| formula | symmetry | system | functional | remark | result |
|---|---|---|---|---|---|
| Pm-3m HoRh(110) on R-3c TeO3(01-12) | - | - | ML-r2SCAN+rVV10 | this method failed a lab check | work of separation (WoS) 5.7 J/m² |
| SiGe2Sb2As4Se15 | Imma | - | ML-HSE06 | - | predicted band gap Eg 0.9 eV |
| C20H14Cl4N4O2 | P-1 | - | ML-r2SCAN+rVV10 | - | valence-band hole effective mass 7 mₑ |
| elpasolite Rb2NaErF6 | - | Er on the Na site (Er_Na) | ML-HSE06 | further charges may be stable; 4f levels left out | donor level (+/0) above Ev 7.7 eV |